Surrogate-model predictions

estimated r²SCAN+rVV10 gives the cubic ZrB12(100)/orthorhombic Bi2GeO5(100) interface (remark: this method failed a lab check: work of separation) a work of separation of 2.5 J/m².
estimated r²SCAN+rVV10 gives the rhombohedral PdCoO2(01-15)/cubic Pd(111) interface a work of separation of 2.6 J/m².
estimated r²SCAN+rVV10 gives Fm-3m TaN(100) on P63/mmc Ta2GaC(0001) a work of separation of 4 J/m².
estimated r²SCAN+rVV10 gives the orthorhombic LaRh(010)/tetragonal ThCl4(101) interface (remark: this method failed a lab check: work of separation) a work of separation of 0.6 J/m².
estimated r²SCAN+rVV10 predicts that Pt(111)/NbB(111) (CrB type) (remark: this method has passed no lab check, and failed one on pairs that react) has a work of separation of 4.9 J/m².
estimated r²SCAN+rVV10 gives Ce(001) on LiGaO2(010) (β-NaFeO2 structure) (remark: this method failed a lab check: a work of adhesion's change between two substrates) a work of separation of 2.4 J/m².
estimated r²SCAN+rVV10 predicts that I4/m Ga2Te5(100) on Cmc21 Cs2S3(110) has a work of separation of 0.4 J/m².
estimated r²SCAN+rVV10 predicts that I4/m Nb5Se4(100) on Im-3m Fe(110) has a work of separation of 2 J/m².